Estimates, from a fitted model

Each compound, then its ML-estimated E_g [eV]
Sb4Pb2O9F2 | 3.1
AgGaSe1.9Te0.1 | 1.7
Eu3GaS4Br | 2.1
K1.801Sr0.998Ce0.001P0.2O4 (Pnma, orthorhombic) | 3.5
RbSm2CuO4 | 2.9
CsSm0.75La0.25CdTe3 | 1.8
Nd2ClCI0.12N2.88 | 3.2
NiO0.1S0.9 | 0.58